Within ML-r2SCAN+rVV10, a neutral V_{S} center in Rh2PS in Cm (sulfur-rich environment) is found to have a formation energy of 2.40 eV. A neutral V_{Tl} center in Ag-Mg-Tl compound AgMg2Tl in Fm-3m (thallium-rich environment) was studied in ML-r2SCAN, where its formation energy equals 0.18 eV. A neutral V_{O} center in Ca5Al2Si3O14 in P-1 (oxygen-rich environment) was studied in ML-r2SCAN, where its formation energy equals 6.01 eV. A neutral V_{O} center in copper(II) ferrite (CuFe2O4) in Pbcn (oxygen-rich environment) was studied in ML-r2SCAN+U, where its formation energy equals 3.03 eV. Within ML-r2SCAN, a neutral V_{Sr} center in LiSr2AtO6 in C2/m (strontium-rich environment) is found to have a formation energy of 10.18 eV. A neutral V_{Sc} center in Y-Sc-Ni compound Y3Sc3Ni in C2/m (scandium-rich environment) was studied in ML-r2SCAN+rVV10, where its formation energy equals 1.65 eV. Within ML-r2SCAN, a neutral V_{O} center in YDS (Y2Si2O7) in P4_32_12 (oxygen-rich environment) is found to have a formation energy of 5.99 eV. Within ML-r2SCAN, a neutral V_{Bi} center in La8Sn3BiON2F in P2_1 (bismuth-rich environment) is found to have a formation energy of 3.20 eV.